Estimates for ideal, clean interfaces

compound	functional	work of interfacial separation [J/m2]
film of cubic LuRh2(110) on rhombohedral LaCuO3(11-20)	surrogate r²SCAN+rVV10	4.53